Estimates, from a fitted model

For each compound: ML-estimated total thermal conductivity [W/(m K)]; ML-estimated formation enthalpy [eV/atom]; ML-estimated shear modulus [GPa]
Sn4Ge3Te10Se4, 0.82 -0.24 14.0
Y4PtMg, 1.12 -0.59 27.4
Sr0.5Pr0.3Sm0.04Tm0.16MnO3, 3.99 -2.79 87
YTlS2, 1.46 -1.69 26.7
Li2BaH4, 2.98 -0.53 28.0
ZnSnSbP, 2.96 -0.20 30.1
Li3InSe3, 2.22 -1.16 15.6
Tm2Ni12As7, 4.11 -0.57 60
Li2Re3O6, 7.5 -1.68 75
Y3BiH10Pt2O13, 1.34 -1.71 32.6
Gd0.7Tb0.3PdSb, 1.51 -1.17 43.5
La4As2Sn, 1.31 -1.25 30.9
manganese tetrafluoride, 2.69 -2.33 18.2
dichlorine monoxide, 2.39 0.02 5.2
YPdIn, 13.1 -0.86 30.7
NaAlInSbTe5, 0.419 -0.50 10.6